These calculated values have been blurred a little, so none is exact

When the 1NN complex of Ge substituting for Si with Au at a site normally held by Si in diamond cubic Si (Fd-3m) is calculated with approximate HSE06, the location of ε(0/-1) above the valence band edge is 1.01 eV.
When substitutional Sn on the Ga site directly beside the Cd_Ga substitutional defect in wurtzite GaN (P63mc) is calculated with approximate HSE06, the binding energy of the pair in charge state 0 is 0.7 eV.
We ran approximate HSE06 on an extra H atom between lattice sites in the first coordination shell of the Sn-on-Hf substitution in monoclinic HfO2 and found that its binding energy at E_F = the conduction band's bottom is -0.04 eV.
We ran approximate r2SCAN on Ti interstitial [+1] in WS2 (P63/mmc) (bulk 2H, unpaired electrons: 3) and found that its kinetic barrier to long-range diffusion (within the (0 0 1) plane) is 0.72 eV.
We ran approximate HSE06 on Al on the Zr site paired with an Al_Zr substitution in Hf0.5Zr0.5O2 in hafnia's polar orthorhombic form, with Hf and Zr in alternate (001) planes and found that its binding energy when E_F lies at the conduction band's bottom is -0.01 eV.
We ran approximate HSE06 on Al occupying one Ti site and one H atom in an interstitial position side by side in anatase TiO2 and found that its (+1/0) level measured from the valence band maximum is 0.66 eV.
We ran approximate HSE06 on La on Hf's site next to Ti on Hf's site in hafnon, HfSiO4 and found that its transition level above valence band (-1/-2) is 3.79 eV.
When Al on the Ge site paired with Si substituting for Ge in alpha-quartz GeO2 is calculated with approximate HSE06, the pair binding energy (Al_Ge(-1) + Si_Ge(0) → Al_Ge–Si_Ge(-1)) is 0.17 eV.